{"formula": "BaSi₂F", "sg": "Cmcm", "xc": "ML-DFT-r2SCAN", "enthalpy of formation [eV atom⁻¹]": -1.73}